# Approximate values from a learned model for materials that may not exist

| Formula | Space group | Method | Remark | Top optical phonon [cm-1] |
|---|---|---|---|---|
| Rh2Hf3O9 | C2/c | ML-r2SCAN | without LO-TO splitting | 753 |
| SrMg3Sn4S12O48 | R3c | ML-r2SCAN | without LO-TO splitting | 1352 |
| SiN | Pbca | ML-r2SCANh | without LO-TO splitting | 1024 |
| Lu2CdSe4 | Imma | ML-r2SCAN+rVV10 | without LO-TO splitting | 218 |
| Ta5Ti2SbW4 | P-1 | ML-r2SCAN | without LO-TO splitting | 277 |
| CaHf2Ti2Co3N3 | C2/m | ML-r2SCAN | without LO-TO splitting | 653 |
| SrMg2In2N4 | Cm | ML-r2SCANh | without LO-TO splitting | 658 |
| Ag3Mn(IO3)6 | P-1 | ML-r2SCAN | without LO-TO splitting | 803 |
| AgMn(SN4)2 | P1 | ML-PBEsol+U | without LO-TO splitting | 2114 |
| Mg6Ir2B | Pmm2 | ML-r2SCAN | without LO-TO splitting | 662 |
| Gd7YO12 | P1 | ML-r2SCAN | without LO-TO splitting | 566 |
| chalcopyrite zinc silicon nitride | - | ML-r2SCAN | without LO-TO splitting | 897 |
| C12H9BrN4O | P-1 | ML-r2SCAN+U | without LO-TO splitting | 3203 |
| As3Si2Se8Cl | C2/c | ML-r2SCAN | without LO-TO splitting | 463 |
| La3AlTaS7 | P63 | ML-r2SCAN | without LO-TO splitting | 474 |
| Ba2Zn2O2TeS | P3m1 | ML-r2SCAN | without LO-TO splitting | 574 |